Surrogate-model predictions

Crystal  Functional  Remark  Unrelaxed interfacial separation energy per unit area [J/m²]
a-HfO2–Nb3Mn interface  ML-r2SCAN  a learned potential made the glass  3.03
a-ZrO2–crystalline ZrCdN2 interface  ML-r2SCAN  a learned potential made the glass  2.24
a-ZrO2–HfY interface, with 4.5 O/nm² at the interface  ML-r2SCAN  a learned potential made the glass  4.43
a-Al2O3–Rh3W interface  ML-r2SCAN  a learned potential made the glass  1.46
a-HfO2–BaC interface  ML-r2SCAN  a learned potential made the glass  2.20
a-HfSiO4–Rh3Al interface, with 2 O/nm² at the interface  ML-r2SCAN  a learned potential made the glass  1.48
a-Al2O3–crystalline Tc3HfC4 interface, with 7 O/nm² at the interface  ML-r2SCAN  a learned potential made the glass  2.01
Fe3Mo on amorphous ZrO2  ML-r2SCAN  a learned potential made the glass  2.58
CoSb on amorphous HfO2  ML-r2SCAN  a learned potential made the glass  0.18
a-SiO2–NiLa interface  ML-r2SCAN  a learned potential made the glass  2.11
Al3Au on amorphous ZrO2  ML-r2SCAN  a learned potential made the glass  2.16
a-HfO2–Pt3V interface, with 2 O/nm² at the interface  ML-r2SCAN  a learned potential made the glass  2.66
a-Al2O3–crystalline HfW interface  ML-r2SCAN  a learned potential made the glass  3.88
a-ZrO2–Mn3Ta interface  ML-r2SCAN  a learned potential made the glass  3.31
a-HfO2–Fe3Be interface  ML-r2SCAN  a learned potential made the glass  2.76
a-Al2O3–Tl3Re interface  ML-r2SCAN  a learned potential made the glass  0.34
Zr3Be on amorphous ZrO2  ML-r2SCAN  a learned potential made the glass  4.14
a-SiO2–Re3Sb interface  ML-r2SCAN  a learned potential made the glass  0.08
a-HfSiO4–Rh3Au interface  ML-r2SCAN  a learned potential made the glass  0.57
a-Al2O3–PdSr interface  ML-r2SCAN  a learned potential made the glass  1.84
a-ZrO2–crystalline Pd3Ir interface  ML-r2SCAN  a learned potential made the glass  1.29
a-HfO2–largely disordered BaTa interface  ML-r2SCAN  a learned potential made the glass  2.83
a-ZrO2–Ni3Mo interface, with 2 O/nm² at the interface  ML-r2SCAN  a learned potential made the glass  2.66
a-SiO2–W3N interface  ML-r2SCAN  a learned potential made the glass  1.23
a-SiO2–crystalline Sr3ScN4 interface  ML-r2SCAN  a learned potential made the glass  2.35
a-HfO2–Ga3Cu interface  ML-r2SCAN  a learned potential made the glass  0.77
a-HfO2–crystalline Ta3ZrC4 interface  ML-r2SCAN  a learned potential made the glass  1.91
a-HfO2–largely disordered Fe3Mo interface  ML-r2SCAN  a learned potential made the glass  2.66
a-ZrO2–largely disordered CdSc interface  ML-r2SCAN  a learned potential made the glass  4.06
a-ZrO2–crystalline La3TaC4 interface  ML-r2SCAN  a learned potential made the glass  3.33
a-HfSiO4–crystalline TaWN2 interface, with 2 O/nm² at the interface  ML-r2SCAN  a learned potential made the glass  1.02
a-ZrO2–Hf3Ti interface  ML-r2SCAN  a learned potential made the glass  4.57